Surrogate-model predictions

{"formula": "4H-SiC", "case": "Hf_Si-Ti_Si pair", "xc": "estimated HSE06", "remark": "shallow levels aren't counted", "0/-1 transition level relative to the CBM (downward) [eV]": 0.24}
{"formula": "beta-Ga2O3", "sg": "C2/m", "case": "Sr_Ga substitutional defect with Zr substituting for Ga as its nearest neighbour", "xc": "surrogate HSE06", "energy released by the reaction Sr_Ga(-1) + Zr_Ga(+1) → Sr_Ga–Zr_Ga(0) [eV]": 0.5}
{"formula": "monoclinic HfO2", "case": "vacancy of Hf next to interstitial N", "xc": "ML-predicted HSE06", "pair binding energy at total charge -2 [eV]": 4.74}
{"formula": "wurtzite GaN", "sg": "P63mc", "case": "La_Ga substitutional defect in the first coordination shell of an empty N lattice site", "xc": "estimated HSE06", "association energy for La_Ga(0) + v_N(-1) → La_Ga–v_N(-1) [eV]": 1.39}
{"formula": "rhombohedral LaAlO3", "case": "complex of a Mo_Al substitution and a strontium atom occupying a lanthanum site", "xc": "ML-HSE06", "remark": "shallow levels aren't counted", "depth of the -1/-2 level below the CBM [eV]": 0.18}
{"formula": "m-ZrO2", "case": "Ba_Zr-N_O pair", "xc": "ML-estimated HSE06", "binding energy of the -3 complex [eV]": -0.72}
{"formula": "2H-AlN", "case": "nearest-neighbor pair of Zn substituting for Al and Fe substituting for Al", "xc": "surrogate HSE06", "remark": "shallow levels aren't counted", "thermodynamic 0/-1 level above the valence band [eV]": 1.15}
{"formula": "α-Al2O3", "case": "Zn-on-Al substitution paired with P on the O sublattice at nearest-neighbour distance", "xc": "ML-predicted HSE06", "binding energy, neutral complex from neutral partners [eV]": 2.63}
{"formula": "beta-silicon nitride", "case": "complex of the vanadium interstitial and Si-site Ge", "xc": "ML-estimated HSE06", "remark": "shallow levels aren't counted", "(-1/0) level relative to the valence band maximum [eV]": 4.14}
{"formula": "α-quartz SiO2", "case": "complex of C at an O site and a Li_i interstitial", "xc": "estimated HSE06", "binding energy of the complex formed via C_O(-1) + Li_i(+1) → C_O–Li_i(0) [eV]": 1.79}